Estimates from a network trained on simulations (not first-principles results).

formula, space group, system, theory, energy change on hydrogen adsorption using the HSE06 hybrid functional with Grimme's D4 dispersion [eV]
orthorhombic Ca₂Pt₅Ga, "Pbam, No. 55", (0 4 1) facet, an ML model of the study of adsorption in HSE06+D4 (starting from r2SCAN's structures), -1.09